Surrogate-model predictions

Crystal	Case	Functional	Remark	Result
diamond cubic Si	N on Si's site next to interstitial Mn	surrogate HSE06	shallow levels aren't counted	+1/0 level below the conduction band minimum 0.6 eV
wurtzite AlN	vacant Al site next to Sn occupying one Al site	ML-predicted HSE06	shallow levels aren't counted	transition level below conduction band (+1/0) 4.25 eV